# Output of a DFT surrogate for known or invented materials (not calculations)

[ML-HSE06 hybrid DFT] LiZn2O(GaO3) (P2_1/c, monoclinic), neutral V_O, O-rich: formation energy = 4.08 eV
[ML-r2SCAN meta-GGA] ScPa3SiAuN (Cmmm): predicted band gap = 0.00 eV
[ML-r2SCAN meta-GGA] Cs2Pt3Ge3 (Cmcm, orthorhombic): formation energy = -0.43 eV per atom
[ML-r²SCAN+rVV10] C20H24 (R-3): hole mass = 4.6 m_e
[ML-r2SCAN meta-GGA] Hf9SnO20 (C2/m, monoclinic): hole mass = 2.69 m_e
[ML-r²SCAN+rVV10] BaSe (barium monoselenide) (P2_1/m, monoclinic), at 300 K: isotopically pure lattice thermal conductivity = 5.3 W/(m K)
[ML-r2SCAN meta-GGA] MgGe3S4 (Pm, monoclinic): electronic permittivity by r2SCAN = 10.5
[ML-r²SCAN+rVV10] Ni5RhSe12 (C2/m, monoclinic): formation energy = -0.35 eV per atom
[an ML model of a learned potential] amorphous La51As27Ta22 oxynitride with 28% N: density = 6.09 g/cm³
[ML-r2SCAN meta-GGA] MoMnPt6 (P4/mmm): bulk modulus = 251 GPa
[ML-r²SCAN+rVV10 with HSE06 band edges] Pt2B(0001) (P6_3/mmc) contact on Bi12SiO20(100) (I23) (remark: this method failed a lab check): electron barrier = 1.26 eV
[ML-HSE06 on a learned potential's paths] MgIrBi2 (P2_1/c, monoclinic), migration of the magnesium vacancy, path: the easiest: migration barrier = 1.69 eV
[ML-r²SCAN+rVV10] a-Hf0.45Si0.33Zr0.22O1.15N0.57 (remark: a learned potential made the glass): density = 6.68 g/cm³
[ML-HSE06 + spin-orbit coupling] Zn0.1875Cd0.8125Se/Cd0.4375Mg0.5625S0.5Se0.5 on InP(001) (remark: this method failed a lab check): electron barrier from the first layer into the second = 0.61 eV
[ML-r²SCAN+rVV10] amorphous Al39Ti37Si12La12 oxide (remark: a learned potential made the glass): Young's modulus = 114 GPa
[ML-r2SCAN meta-GGA] Na3Zn3GaP4 (P63mc): electronic permittivity = 8.3